Approximate values from a learned model for real and hypothetical materials (not calculations).

## a-Zn0.8Si0.2O0.87N0.22–monolayer MoS2 interface
ML-r2SCAN with hybrid band edges results
remark: a learned potential made the glass; this method failed a lab check
CBO (Zn0.8Si0.2O0.87N0.22 relative to MoS2): 0.96 eV

## Li2TiSe3 (R-3, No. 148)
ML-hybrid DFT (HSE06) results
remark: without LO-TO splitting
maximum zone-center phonon frequency (no LO-TO splitting): 336 1/cm

## GaAs0.6875P0.1875Sb0.125/InxGa1−xP (x = 0.9375) heterostructure (substrate: GaAs(110))
ML-HSE06 with spin–orbit coupling results
remark: this method failed a lab check
CBO (In0.9375Ga0.0625P − GaAs0.6875P0.1875Sb0.125): -0.16 eV

## C22H32CdN12O10 (P-1, No. 2)
ML-r2SCAN+rVV10 results
predicted energy band gap: 3.28 eV

## LaTl on a-HfO2
ML-DFT (r2SCAN) results
remark: a learned potential made the glass
ideal work of separation with unrelaxed surfaces: 2.63 J m-2

## Fr3MoF8 (I-42m, No. 121)
ML-r2SCAN+U+rVV10 results
me*: 5.4 m₀

## Sc2Cr4In3C3 (C2/c, No. 15)
ML-DFT (r2SCAN) results
E_f: -0.31 eV atom⁻¹

## ReB2 on AlGaSb2(001)
ML-r2SCAN with HSE06 band edges results
remark: this method failed a lab check
barrier height ΦBn: 0.46 eV

## GaAl2As3 (Cc, No. 9), Ni_{Ga}
ML-DD-RSH-CAM results
remark: further charges may be stable
trap level Et − Ev (0/-1): 0.51 eV

## cubic YPt2(111) contact to rhombohedral MgTiO3(0001)
ML-r2SCAN+rVV10 with HSE06 band edges results
remark: this method failed a lab check
barrier height ΦBn: 0.52 eV

## Ge8Se7Te (P-1, No. 2), one tellurium and one selenium atom with their lattice sites swapped, charge: 0
ML-r2SCAN+rVV10 results
total energy change on exchanging the positions of two nearby atoms: 0.02 eV

## amorphous C oxynitride with 44% N
ML-r2SCAN with HSE06's shift results
remark: a learned potential made the glass; this method failed a lab check
predicted Tauc gap energy ET: 3.61 eV

## Ca2Ge2SeS3 (I4mm, No. 107), at 300 kelvin
ML-DFT (r2SCAN) results
isotopically pure lattice thermal conductivity: 2.23 W m⁻¹ K⁻¹

## LaZn2NbN4 (I-42m, No. 121)
ML-hybrid DFT (HSE06) results
high-frequency dielectric constant ε∞: 6.77

## AlIn2Ga5As5P3 (Cc)
ML-r2SCAN+rVV10 results
me*: 0.095 m₀

## MgSiAs2 (Pna21), (010) surface
ML-DFT (r2SCAN) results
surface formation energy: 0.66 J m-2

## AlF(FH) (Pmn21, No. 31)
ML-DFT (r2SCAN) results
high-frequency dielectric constant ε∞: 2.33

## Hf2TcPd (Fm-3m)
ML-DFT (r2SCAN) results
modulus of elasticity in shear: 66 GPa

## Ba6Bi3Sb (P21/c)
ML-DFT (r2SCAN) results
me*: 0.198 m₀

## FrBiCl4 (Cmc21, No. 36)
ML-r2SCAN and r2SCAN+rVV10 results
static εr: 11.8

## Li7VN4 (001) surface (P42/nmc, No. 137), from the bulk band edges
ML-hybrid DFT (HSE06) results
ionization energy: 3.88 eV

## V5Mn4Pd (221) surface (P4/mmm, No. 123)
ML-DFT (r2SCAN) results
surface formation energy: 2.20 J m-2

## YZrTeOs2 (P2, No. 3)
ML-r2SCAN+rVV10 results
K0: 150 GPa

## CuGeTeO6 (0001) surface (P312, No. 149)
ML-r2SCAN+rVV10 results
ionization energy: 7.36 eV

## Al5Sb3Se3 (Pmm2, No. 25)
ML-DFT (r2SCAN) results
high-frequency dielectric constant ε∞: 7.39

## RhGe (P63/mmc, No. 194), neutral V_{Ge}, Ge-rich conditions
ML-DFT (r2SCAN) results
formation enthalpy: 2.24 eV

## Al(NO3)3 (P-3c1, No. 165)
ML-DFT (r2SCAN) results
static εr: 4.30

## Sm11Rh4Zn9 (201) surface (Cmmm, No. 65)
ML-DFT (r2SCAN) results
electron work function: 3.25 eV

## NaHoF4 (P-62m), (10-10) surface
ML-DFT (r2SCAN) results
surface formation energy: 0.64 J m-2

## SrCaSiO4 (Cc, No. 9)
ML-r2SCAN+rVV10 results
me*: 0.49 m₀

## Nb4Ge3 (11-1) surface (C2/m, No. 12)
ML-DFT (r2SCAN) results
electron work function: 4.17 eV

## melt-quenched amorphous Ge15S57Sb28
ML-hybrid DFT (HSE06) results
remark: a learned potential made the glass
predicted band gap Eg excluding band-tail states: 2.34 eV